Surrogate-model predictions

film of TiSi2(010) [Cmcm] on hexagonal Nb2AlC(0001); ML-predicted r2SCAN+rVV10; ideal work of separation: 4.63 J/m^2
Pm-3m Ti3AlN(110) on Pnnm CaCl2(110); ML-predicted r2SCAN+rVV10 (remark: this method failed a lab check: work of separation); ideal work of separation: 0.79 J/m^2
film of rutile-type RuO2(100) on rhombohedral Ca2AsI(0001); ML-predicted r2SCAN+rVV10 (remark: this method failed a lab check: work of separation); ideal work of separation: 0.6 J/m^2
F-43m InP(110) on R-3m TlBiS2(10-14); ML-predicted r2SCAN+rVV10; ideal work of separation: 0.83 J/m^2
film of rhombohedral AgScO2(01-12) on rhombohedral NaTlO2(10-14); ML-predicted r2SCAN+rVV10; ideal work of separation: 1.39 J/m^2
C2/m MnPS3(001) on F-43m CdS(110); ML-predicted r2SCAN+rVV10; ideal work of separation: 0.22 J/m^2
film of matlockite-type PbBrF(001) on rhombohedral LaCuO2(01-12); ML-predicted r2SCAN+rVV10; ideal work of separation: 0.33 J/m^2
Cmcm HfSi2(001) on Fd-3m LiGa(111); ML-predicted r2SCAN+rVV10; ideal work of separation: 1.32 J/m^2
litharge-type SnO(001)/CuPd(110) interface; ML-predicted r2SCAN+rVV10 (remark: this method failed a lab check: a work of adhesion's change between two substrates); ideal work of separation: 1.81 J/m^2
film of hexagonal WC(10-10) on monoclinic NbAs2(20-1); ML-predicted r2SCAN+rVV10; ideal work of separation: 2.45 J/m^2
film of hexagonal CuS(0001) on orthorhombic Nb2B3(010); ML-predicted r2SCAN+rVV10; ideal work of separation: 3.59 J/m^2
P-43m Cu3TaTe4(110) on Pm-3m UO3(110); ML-predicted r2SCAN+rVV10; ideal work of separation: 0.77 J/m^2
B-type pentoxide-type Nb2O5(110)/RuAl(110) interface; ML-predicted r2SCAN+rVV10 (remark: this method failed a lab check: a work of adhesion's change between two substrates); ideal work of separation: 1.33 J/m^2
film of hexagonal Be(10-11) on MgCu2-type YNi2(100); ML-predicted r2SCAN+rVV10; ideal work of separation: 3.51 J/m^2
CuAu(101) on S-ended Ti2SC(0001) (211 MAX structure); ML-predicted r2SCAN+rVV10 (remark: this method has passed no lab check, and failed one on pairs that react); ideal work of separation: 1.46 J/m^2
P63/mmc Ti(10-11) on Im-3m W(111); ML-predicted r2SCAN+rVV10; ideal work of separation: 5.61 J/m^2
film of face-centered cubic Pt(100) on cubic Sc3InN(100); ML-predicted r2SCAN+rVV10; ideal work of separation: 5.04 J/m^2
film of NiAs-type RhTe(10-10) on monoclinic Al2O3(100); ML-predicted r2SCAN+rVV10 (remark: this method failed a lab check: work of separation); ideal work of separation: 0.3 J/m^2
film of orthorhombic ScGe(010) on cubic CdSe(100); ML-predicted r2SCAN+rVV10 (remark: this method failed a lab check: work of separation); ideal work of separation: 1.07 J/m^2
Pnnm CuSe2(101) on I-4 ZnGa2Te4(100); ML-predicted r2SCAN+rVV10 (remark: this method failed a lab check: work of separation); ideal work of separation: 0.26 J/m^2
film of cubic YPt3(100) on hexagonal SrAg5(0001); ML-predicted r2SCAN+rVV10; ideal work of separation: 3.23 J/m^2
film of tetragonal Ni2B(110) on t-HfO2(100); ML-predicted r2SCAN+rVV10 (remark: this method failed a lab check: work of separation); ideal work of separation: 1.95 J/m^2
film of cubic PbSe(100) on tetragonal CaHCl(001); ML-predicted r2SCAN+rVV10; ideal work of separation: 0.22 J/m^2
film of WC-type ZrTe(10-10) on cubic CsCl(110); ML-predicted r2SCAN+rVV10 (remark: this method failed a lab check: work of separation); ideal work of separation: 0.25 J/m^2